According to ML-r2SCAN+U, Cu2MoO6 in Fddd has a bulk modulus B0 of 54 GPa.
At the ML-r2SCAN+rVV10 level, Sc3Sb4Bi3 in P21/c shows a heat of formation of -0.55 eV/atom.